Learned estimates of DFT results for real and hypothetical materials (not simulated directly)

We ran ML-r²SCAN on LuGa$_{3}$Pt$_{3}$Au [Im$\bar{3}$m, cubic] and found that its bulk modulus is 155 GPa. When V$_{12}$AuGa$_{3}$ [Pmmm, orthorhombic] is calculated with ML-r²SCAN, the energy of formation is -0.2 eV/atom. We ran ML-r²SCAN with HSE06 band edges on a H interstitial defect in ZnGaAsS [R3m, rhombohedral] (at the allowed chemical potentials that minimize its formation energy) (remark: further charges may be stable) and found that its formation energy with Fermi level in mid gap is 2.0 eV. When the (010) surface plane of Ti$_{3}$Nb$_{2}$Si$_{4}$ [P2$_{1}$/c, monoclinic] is calculated with ML-r²SCAN, the work function is 4.5 eV. When amorphous Zr$_{78}$Si$_{12}$B$_{10}$ is calculated with ML-r²SCAN (remark: a learned potential made the glass), the density is 6.2 g/cm³. We ran ML-r²SCAN on Cu3Au2Al [Cmmm] and found that its plasma frequency is 7.5 eV. We ran ML-r²SCAN+rVV10 on amorphous HfO$_{2}$-ZnO (molar ratio 81:19) (remark: a learned potential made the glass) and found that its density is 9.0 g/cm³. We ran ML-r²SCAN with HSE06 band edges on the Nb$_{3}$Ge/β-Ga$_{2}$O$_{3}$(100) interface (remark: this method failed a lab check) and found that its electron barrier is 0.3 eV.